Properties predicted by machine learning for known or invented materials (not calculations):

cubic Laves phase ScNi2(111) contact to trigonal lanthanum oxide (0001) by ML-r2SCAN+rVV10 with HSE06 band edges (remark: this method failed a lab check) -> electron barrier 1.28 eV
single-layer zirconium disulfide/zirconium carbide (100) by ML-r2SCAN+rVV10 -> unrelaxed work of separation 0.90 J/m²
4H-SiC–a-Ga0.8Hf0.2O1.6 interface by ML-r2SCAN with hybrid band edges (remark: a learned potential made the glass; this method failed a lab check) -> electron barrier -0.53 eV
amorphous Si70N30 at 2.488 g/cm³ by ML-r2SCAN+rVV10 (remark: a learned potential made the glass) -> Young's modulus 149 GPa
CoMgSn4 in No. 47 by ML-PBEsol -> estimated band gap 0.00 eV
amorphous Si29Se55Te16 by ML-r2SCAN+D3 (remark: a learned potential made the glass) -> formation energy -0.28 eV/atom
Cd solute in Cu at 500 K by ML-r2SCAN -> free energy of segregation to grain boundaries -0.51 eV
ZrPdMg4 in Pmmm, (120) surface by ML-r2SCAN -> surface energy 1.10 J/m2
amorphous Zr22B78 by ML-r2SCAN (remark: a learned potential made the glass; the modulus is about 15% above a fully relaxed glass's) -> Young's modulus 234 GPa
Mg3Si in No. 223, (111) slab by ML-r2SCAN+rVV10 -> work function 3.59 eV
a-Al20.6Si13.6Ti2.6O63.2 by ML-HSE06 (remark: a learned potential made the glass) -> estimated gap with tail states 4.58 eV
film of lutetium monosilicide on zinc selenide (110) by ML-r2SCAN -> interface energy -0.96 J/m²
monolayer MoSSe (Se side down) on ZrSiS by ML-r2SCAN+rVV10 -> unrelaxed work of separation 0.30 J/m²
cubic cesium hexafluorogermanate (111)/rhombohedral alumina(0001) interface by ML-r2SCAN+rVV10 with HSE06 band edges -> valence offset (film less substrate) -3.36 eV
amorphous Si41Ta35Y24 oxynitride with 27% N by ML-HSE06 (remark: a learned potential made the glass) -> estimated gap with tail states 3.78 eV
Ag2BaS4Sn in No. 23, neutral Ag vacancy (V_Ag), under silver-rich conditions by ML-r2SCAN -> formation energy 0.23 eV
CaY2O4 in Fd-3m, interstitial O, in the growth that favours it most by ML-r2SCAN with HSE06 band edges (remark: further charges may be stable) -> formation energy with Fermi level in mid gap 1.52 eV
GaSi3Zr2 in No. 51 by ML-r2SCAN -> estimated band gap 0.00 eV
HfRu on CdZnTe2(001) by ML-r2SCAN with HSE06 band edges (remark: this method failed a lab check) -> electron barrier 0.73 eV
GdNiZn in No. 189 by ML-r2SCAN -> mean linear thermal expansion at 300 K 14.1 ppm/K
Al4CsLa7P2Si4Te2 in No. 99 by ML-r2SCAN+rVV10 -> bulk modulus 57 GPa
Cl3N13Ni3Sm3Ti9 in No. 160 by ML-r2SCAN -> resistivity at 300 K 87 μΩ cm
cubic HoTl(100) contact to cubic lithium chloride (100) by ML-r2SCAN+rVV10 with HSE06 band edges (remark: this method failed a lab check; 4f levels left out) -> electron barrier 2.01 eV
BaCaGaPt in No. 38 by ML-r2SCAN -> bulk modulus 36.2 GPa